ML-r²SCAN+rVV10 predicts that monolayer SnO on PdBi2 has an unrelaxed separation energy per unit area of 0.25 J/m2.
ML-r²SCAN+rVV10 predicts that the Pd (110)/1L-Bi2Se3 junction has an unrelaxed separation energy per unit area of 2.29 J/m2.
ML-r²SCAN+rVV10 predicts that the RuAl (110)/1L-PbI2 junction has an unrelaxed separation energy per unit area of 1.23 J/m2.
ML-r²SCAN+rVV10 gives the ZrSiSe/1L-HfSe2 junction an unrelaxed separation energy per unit area of 0.26 J/m2.
ML-r²SCAN+rVV10 gives the Cu (110)/1L-SnS2 junction an unrelaxed separation energy per unit area of 4.36 J/m2.
ML-r²SCAN+rVV10 predicts that monolayer SnSe2 on RuO2(110) has an unrelaxed separation energy per unit area of 0.38 J/m2.
ML-r²SCAN+rVV10 gives monolayer MoSSe (Se side down) on TiC(100) an unrelaxed separation energy per unit area of 0.45 J/m2.
ML-r²SCAN+rVV10 predicts that the Ni (111)/1L-BiOBr junction has an unrelaxed separation energy per unit area of 0.53 J/m2.
ML-r²SCAN+rVV10 gives the Hf (0001)/1L-ZrS2 junction an unrelaxed separation energy per unit area of 3.24 J/m2.
ML-r²SCAN+rVV10 gives the Pt (111)/1L-SnSe junction an unrelaxed separation energy per unit area of 1.91 J/m2.
ML-r²SCAN+rVV10 gives the PtTe2/1L-WSi2N4 junction an unrelaxed separation energy per unit area of 0.28 J/m2.
ML-r²SCAN+rVV10 predicts that the Rh (100)/1L-BiOCl junction has an unrelaxed separation energy per unit area of 0.77 J/m2.
ML-r²SCAN+rVV10 gives the ZrSiSe/1L-PbI2 junction an unrelaxed separation energy per unit area of 0.21 J/m2.
ML-r²SCAN+rVV10 predicts that monolayer SnSe2 on TaS2 has an unrelaxed separation energy per unit area of 0.25 J/m2.
ML-r²SCAN+rVV10 predicts that the Cd (10-10)/1L-PtS2 junction has an unrelaxed separation energy per unit area of 0.51 J/m2.
ML-r²SCAN+rVV10 gives the Re (0001)/1L-ZrNCl junction an unrelaxed separation energy per unit area of 0.45 J/m2.
ML-r²SCAN+rVV10 predicts that the PtTe/1L-MoSe2 junction has an unrelaxed separation energy per unit area of 0.33 J/m2.
ML-r²SCAN+rVV10 gives the Nb (100)/1L-phosphorene junction an unrelaxed separation energy per unit area of 6.38 J/m2.
ML-r²SCAN+rVV10 gives monolayer GaSe on Ti2CCl2 an unrelaxed separation energy per unit area of 0.23 J/m2.
ML-r²SCAN+rVV10 predicts that the VTe2/1L-GeS junction has an unrelaxed separation energy per unit area of 0.32 J/m2.
ML-r²SCAN+rVV10 gives the Pb (111)/1L-SnS junction an unrelaxed separation energy per unit area of 0.47 J/m2.
ML-r²SCAN+rVV10 gives the TaN (110)/1L-SnS2 junction an unrelaxed separation energy per unit area of 6.62 J/m2.
ML-r²SCAN+rVV10 predicts that the Ir (111)/1L-phosphorene junction has an unrelaxed separation energy per unit area of 3.42 J/m2.
ML-r²SCAN+rVV10 predicts that the Au (111)/1L-PtTe2 junction has an unrelaxed separation energy per unit area of 0.94 J/m2.
ML-r²SCAN+rVV10 predicts that the TiTe2/1L-ZrSe2 junction has an unrelaxed separation energy per unit area of 0.27 J/m2.
ML-r²SCAN+rVV10 predicts that the In (001)/1L-WSi2N4 junction has an unrelaxed separation energy per unit area of 0.31 J/m2.
ML-r²SCAN+rVV10 predicts that the Cu (100)/1L-Bi2Se3 junction has an unrelaxed separation energy per unit area of 1.52 J/m2.
ML-r²SCAN+rVV10 predicts that the Os (0001)/1L-BiOCl junction has an unrelaxed separation energy per unit area of 0.46 J/m2.
ML-r²SCAN+rVV10 gives the Pd (111)/1L-WSSe (S side down) junction an unrelaxed separation energy per unit area of 1.32 J/m2.
ML-r²SCAN+rVV10 predicts that monolayer arsenene on TaSe2 has an unrelaxed separation energy per unit area of 0.29 J/m2.
ML-r²SCAN+rVV10 predicts that monolayer WSSe (S side down) on Ir(100) has an unrelaxed separation energy per unit area of 1.65 J/m2.
ML-r²SCAN+rVV10 gives the IrTe2/1L-WS2 junction an unrelaxed separation energy per unit area of 0.30 J/m2.